Surrogate-model predictions

We ran surrogate r²SCAN+rVV10 on TaSi2(10-10)/NbIr(101) and found that its work of separation is 4.16 J/m².

We ran surrogate r²SCAN+rVV10 on Fe3Si(110)/Bi(0001) and found that its work of separation is 1.09 J/m².

We ran surrogate r²SCAN+rVV10 on Ta2Se3(10-1)/SiTe2(10-10) and found that its work of separation is 0.24 J/m².

We ran surrogate r²SCAN+rVV10 on HfB2(0001)/Nb(110) and found that its work of separation is 6.73 J/m².

We ran surrogate r²SCAN+rVV10 on ZrGe(001)/Cd(10-10) and found that its work of separation is 1.63 J/m².

We ran surrogate r²SCAN+rVV10 on Ni(110)/SrNb4O6(001) and found that its work of separation is 1.77 J/m².

We ran surrogate r²SCAN+rVV10 on GaP(110)/ZnAl2O4(100) and found that its work of separation is 2.05 J/m².

We ran surrogate r²SCAN+rVV10 on the SrVO3(110) (cubic perovskite type)/Zn(0001) interface (remark: this method has passed no lab check, and failed one on pairs that react) and found that its work of separation is 0.69 J/m².